V3C2H (R3m), (11-20) surface
functional: ML-r²SCAN
surface energy: 2.71 J/m2

HfMg2Zn2Pd2W (I4/mmm), (1 0 1) slab
functional: ML-r²SCAN
surface energy: 1.60 J/m2

HgCd3Sn2 (R-3m), (01-12) surface
functional: ML-r²SCAN
surface energy: 0.37 J/m2

ScCr2Pt4 (I4/mmm), (1 0 1) slab
functional: ML-r²SCAN
surface energy: 1.87 J/m2

ZrTiO4 (C2/m), (0 1 0) slab
functional: ML-r²SCAN
surface energy: 0.89 J/m2

La5Rh2Ag (I4/mcm), (321) surface
functional: ML-r²SCAN
surface energy: 0.80 J/m2

WRe (Cmme), (0 1 0) slab
functional: ML-r²SCAN
surface energy: 3.19 J/m2

Ca2AuZnN (P21/m), (1 0 -2) slab
functional: ML-r²SCAN
surface energy: 0.74 J/m2

Mn4Ni3As4 (P-43m), (1 0 0) slab
functional: ML-r²SCAN
surface energy: 1.10 J/m2

FeNi2 (P4/mmm), (1 1 0) slab
functional: ML-r²SCAN
surface energy: 2.42 J/m2

Al5N4 (Cmc21), (1 0 0) slab
functional: ML-r2SCAN+rVV10
surface energy: 1.77 J/m2

Sc4AuAl3 (P4/mmm), (1 1 0) slab
functional: ML-r²SCAN
surface energy: 1.33 J/m2

SrWO4 (Cmcm), (0 4 1) slab
functional: ML-r2SCAN+U
surface energy: 0.49 J/m2

KGd2YO4I2 (P4/mmm), (1 0 1) slab
functional: ML-r2SCAN+rVV10
surface energy: 0.69 J/m2

ScIn2Hf (P4/nmm), (2 0 3) slab
functional: ML-r²SCAN
surface energy: 1.29 J/m2

C14H14Cl2N2O4 (Pna21), (120) surface
functional: ML-r2SCAN+rVV10
surface energy: 0.15 J/m2

La7C (C2/m), (010) surface
functional: ML-PBEsol
surface energy: 0.73 J/m2

MgV2TeO9 (C2), (001) surface
functional: ML-r2SCAN+U+rVV10
surface energy: 0.76 J/m2

Ag2HoSbSe4 (I-42m), (2 1 1) slab
functional: ML-r2SCAN+rVV10
surface energy: 0.40 J/m2

La3MgCN2 (P4/mmm), (1 1 2) slab
functional: ML-r²SCAN
surface energy: 0.74 J/m2

Y3NiC4 (Immm), (0 0 1) slab
functional: ML-r²SCAN
surface energy: 1.48 J/m2

YRhGe (Pnma), (1 0 0) slab
functional: ML-r²SCAN
surface energy: 1.64 J/m2

Ti3VOsAgO (I41md), (0 0 1) slab
functional: ML-r²SCAN
surface energy: 1.57 J/m2

ScPtSbO6 (P-31c), (11-20) slab
functional: ML-r²SCAN
surface energy: 1.62 J/m2

Ti5NbZn5Cd2 (Cm), (31-3) surface
functional: ML-r²SCAN
surface energy: 1.62 J/m2

Al2Cr3O8 (Cm), (0 0 1) slab
functional: ML-r²SCAN
surface energy: 1.36 J/m2

Ti2Ga3As3O16 (Cc), (010) surface
functional: ML-r²SCAN
surface energy: 0.94 J/m2

CuZnW2O8 (P1), (0 1 0) slab
functional: ML-r²SCAN
surface energy: 0.60 J/m2

Mg4ZnTe5 (I-4), (3 2 1) slab
functional: ML-r²SCAN
surface energy: 0.40 J/m2

K2SiS3 (P-1), (010) surface
functional: ML-r2SCAN+rVV10
surface energy: 0.27 J/m2

Sr3Zr2TiV6O24 (P21/c), (1 1 -2) slab
functional: ML-r²SCAN
surface energy: 0.65 J/m2

ScB3N4 (Amm2), (124) surface
functional: ML-r²SCAN
surface energy: 1.45 J/m2